Machine-learning estimates, not calculations

Calculations on hexagonal Co(0001) on a GaSb(100) substrate with surrogate r2SCAN+rVV10 (remark: this method failed a lab check: work of separation) yield a separation work of 2.09 J m-2.

With surrogate r2SCAN+rVV10, we obtain for YGe(010) on a Mo3Te4(01-12) substrate a separation work of 1.18 J m-2.